CuPtSc(151) surface in #63 by ML-r²SCAN -> surface energy γ 1.48 J m⁻²
Si3Ge in P42/n, Si migration by the interstitial mechanism, path: the easiest by ML-r²SCAN on a learned potential's paths -> diffusion energy barrier 0.45 eV
Nb(100)–single-layer SnS2 interface by ML-r²SCAN+rVV10 with HSE06 band edges (remark: this method failed a lab check) -> electron Schottky barrier 0.66 eV
LuYNiRh in F-43m, (210) surface by ML-RPBE -> H adsorption energy (RPBE) -0.60 eV
Br3Cs2Rb in #164 by ML-r²SCAN+rVV10 -> hole effective mass m_h* 4.2 mₑ
NaAgNi2V2O8 in P4mm by ML-r²SCAN -> ε(0) 11.1
HfLa2N2O9Sn3Ti2 in #143, V(N)^{0} defect, N-rich conditions by ML-r²SCAN -> energy of formation 5.44 eV
Au2Ca2GePt4 in #44 by ML-r²SCAN -> modulus of elasticity in shear 38.8 GPa